Estimated by a model fitted to DFT

We ran estimated HSE06 on a complex of W at the Hf position and the Cu interstitial in m-hafnium oxide (remark: shallow levels aren't counted) and found that its transition level ε(2-/1-) measured from the VBM is 5.02 eV.
When a complex of Cl at the O position and Na at the Al position in theta-alumina is calculated with surrogate HSE06 (remark: shallow levels aren't counted), the transition level ε(0/1+) measured from the VBM is 1.03 eV.
We ran surrogate HSE06 on C on Al's site next to interstitial N in wurtzite AlN (space group P63mc) (remark: shallow levels aren't counted) and found that its transition level ε(1+/2+) measured from the VBM is 1.25 eV.